formula, symmetry, case, theory, remark, result
Zr2N2Se, P63/mmc, -, ML-DFT-r2SCAN, -, estimated E_gap 0.64 eV
Ca4ThSnS7, Pnma, Li substitutional on Ca, "an ML model of the study of a defect (r2SCAN+rVV10, against HSE06's band edges, with one trapped carrier's self-interaction removed)", further charges may be stable, "defect formation energy (DFE) with E_F at the center of the band gap, under defect-favoring growth conditions -0.07 eV"
Y2SeO2, C2, -, ML-r2SCAN+rVV10, without LO-TO splitting, highest optical phonon frequency at Γ 520 cm-1
In24IrAs7Se48, P1, -, ML-r2SCAN+rVV10, -, hole effective mass 4.4 m_e
"β-(In0.125Ga0.875)2O3/β-AlGaO3 heterojunction, coherently strained to (010)-oriented β-Al0.5In0.25Ga1.25O3", -, -, an ML model of a dielectric-dependent hybrid + spin-orbit coupling, this method failed a lab check, valence-band edge of β-In0.25Ga1.75O3 above that of β-AlGaO3 -0.04 eV
non-crystalline SiLaTiOx (Si:La:Ti = 67:22:11), -, -, ML-DFT-r2SCAN, a learned potential made the glass, energy of formation (E_form) -3.12 eV per atom
a-SiO2/a-HfO2 (oxide layer: 75% Mo + 25% Be), -, -, ML-DFT-r2SCAN, a learned potential made the glass; this method failed a lab check; the HfO2 is largely crystalline, threshold voltage shift ΔV_th -0.121 V
PrLuAl2O6, Pmc21, -, ML-DFT-r2SCAN, -, electronic part of the relative permittivity at the r²SCAN level 4.01
P4mm BaTiO3(100) covered by Fm-3m LiI(100), -, -, ML-r2SCAN+rVV10, this method failed a lab check, ideal work of separation 0.74 J m⁻²
"a-Fe–Co–Hf–B (44 at.% Fe, 14 at.% Co, 9 at.% Hf and 33 at.% B)", -, -, ML-DFT-r2SCAN, a learned potential made the glass; the modulus is about 15% above a fully relaxed glass's, E 196 GPa
KCaIBr2, Cmcm, -, ML-r2SCAN+rVV10, -, ΔH_f -2.06 eV per atom
NaEuZn6, P-6m2, -, ML-DFT-r2SCAN, -, shear elastic modulus 20.5 GPa
C7PdSi16, P1, "single C ↔ Pd site swap, charge: 0", ML-DFT-r2SCAN, -, total energy change on exchanging the positions of two nearby atoms 0.72 eV
Ca in Ir at 700 K, -, -, ML-DFT-r2SCAN, -, grain-boundary segregation free energy ΔG_seg -1.48 eV
a-Ga–As (85 at.% Ga and 15 at.% As), -, -, an ML model of a learned potential, -, mass density 4.77 g/cc
Ti3AgC, Pm-3m, -, ML-DFT-HSE06, -, estimated E_gap 0.00 eV